Rough figures, taken from calculations and perturbed at random

When an O interstitial defect complexed with an O atom occupying a N lattice site in beta-N$_4$Si$_3$ (#176) is calculated with approximate HSE, the acceptor level (0/-1) below E$_c$ is 4.83 eV.
When a vacancy of O next to a vacancy of O in hexagonal La2O3 (P-3m1) is calculated with approximate HSE, the triple donor level (+3/+2) below E$_c$ is 1.43 eV.
We ran approximate HSE on a Na interstitial defect complexed with an Al atom occupying a Si lattice site in low quartz (O$_2$Si) and found that its donor ionization energy (+1/0) is 6.98 eV.
When B on Al's site next to Sc on Al's site in wurtzite AlN (P63mc) is calculated with approximate HSE, the acceptor level (0/-1) below E$_c$ is 0.29 eV.